Estimates, from a fitted model

# ML-estimated band gap energy [eV]
Mg$_{0.43}$Zn$_{0.57}$O = 4.2
Ti$_{2}$Ni$_{5}$O$_{8}$F$_{2}$ = 2.8
CsPbBr$_{2.36}$F$_{0.64}$ = 2.6
Zn$_{0.422}$In$_{0.1487}$Ga$_{0.2643}$S = 3.1
Al$_{2}$Sn$_{0.3}$Ge$_{0.7}$Te$_{3}$ = 1.3
P42/mnm Sn0.89Co0.11O2 = 3.4
Cs$_{2}$GeTeO$_{6}$ = 4.2
KSn$_{0.7}$Ge$_{0.3}$Br$_{3}$ = 2.4
Sr11Mo6IN19 = 2.0
CuCo$_{0.75}$Fe$_{0.25}$CrS$_{4}$ = 0.33
Na$_{2.49}$K$_{0.51}$PO$_{2}$Te$_{2}$ = 2.5
GeO$_{1.8}$S$_{0.2}$ (No. 152) = 4.7
RbTi$_{2}$As$_{3}$ = 0.15
RbPr$_{3}$P$_{2}$S$_{10}$ (No. 88) = 3.1
Rb$_{2}$CuHg$_{2}$Br$_{8}$ = 2.2
Na5Si2AgO7 = 3.9
HfCd$_{3}$(SeCl$_{3}$)$_{2}$ = 3.1
Na$_{0.75}$Li$_{0.25}$Zn$_{2}$Al$_{3}$O$_{7}$ = 4.6
Rb2Ta0.8V0.2CuS4 = 2.3
MnTe$_{0.2}$S$_{0.8}$ = 2.6
InP$_{2}$ (No. 14) = 0.9
Na2P = 1.1
O$_{0.04}$N$_{0.96}$ = 6.4
TlCdAs$_{3}$S$_{6}$ = 2.0